Estimates, from a fitted model

# ML-estimated melting temperature [kelvins]; ML-estimated volume modulus [GPa]
Mg0.86Fe0.14O = 2213, 162
CsNbPbF8 = 759, 21.6
tetragonal GeZr2 [I4/mcm, No. 140] = 2460, 125
Y6Fe4Si2Ge3O23 = 1786, 158
HfGeO3 = 1528, 70
Nb2SnO7 = 1701, 148
MnFe = 1645, 136
Tl2Se3 = 645, 22.2
monoclinic cesium ditungstate [P21/c, No. 14] = 1117, 39.1
Ti1.16Mn1.84 = 1596, 126
Ag2NiF4 = 932, 73
Co3In2Se2 = 1150, 85
C5Ge3 = 1960, 223
Rb3BiBr6 = 812, 12.1
Mg3Si2Os2Rh3 = 1626, 176
Rb3CeF6 = 1191, 29.9